Surrogate-model predictions

{"compound": "alpha-quartz germanium oxide", "space_group": "P3121, no. 152", "system": "Li-Ca pair (Li_Ge–Ca_Ge)", "method": "surrogate hybrid DFT (HSE06)", "remark": "shallow levels aren't counted", "charge-state transition level (0/−) referenced to the VBM [eV]": 2.04}
{"compound": "alpha-tin(II) oxide", "space_group": "P4/nmm, no. 129", "system": "Cu-Fe pair (Cu_i–Fe_Sn)", "method": "surrogate hybrid DFT (HSE06)", "remark": "shallow levels aren't counted", "charge-state transition level (2+/+) referenced to the VBM [eV]": 0.04}